Machine-learning estimates, not calculations

| Compound | Method | Separation work [J m⁻²] |
|---|---|---|
| hexagonal TaSi₂(0001)/rock-salt PaN(111) | estimated r²SCAN+rVV10 | 3.89 |
| cubic CoGa(110)/cementite-type Cr₃C(010) | estimated r²SCAN+rVV10 | 4.68 |